Surrogate-model predictions

formula; theory; remark; work of separation [J/m²]
cubic BaMoO3 (100)/cubic AgBr (100); estimated r2SCAN+rVV10; this method failed a lab check: work of separation; 1.09
Ni(111) on TiSi2(111) (C49 structure); estimated r2SCAN+rVV10; this method has passed no lab check, and failed one on pairs that react; 4.05